Calculated results with some random noise added

Formula	Symmetry	System	Functional	Remark	Result
aluminum arsenide AlAs	F-43m	Hf diffusing interstitially, zinc-blende, charge state +1, unpaired electrons: 3	approximate DFT-HSE06	If the spin changes on the way, to 1 unpaired electrons, the barrier in r2SCAN could be as low as 1.39 eV	three-dimensional migration energy 1.76 eV
aluminum oxide Al2O3	R-3c	migration of the Sc_Al–v_Al pair, corundum, charge state -3	approximate DFT-r2SCAN	-	three-dimensional migration energy 2.84 eV
HfSiO4	I41/amd	Pd migration by the interstitial mechanism, zircon-type, charge +2	approximate DFT-r2SCAN	-	[0 0 1] migration barrier 0.7 eV
Al	Fm-3m	migration of the Si_Al–v_Al pair, fcc	approximate DFT-r2SCAN	-	three-dimensional migration energy 1.02 eV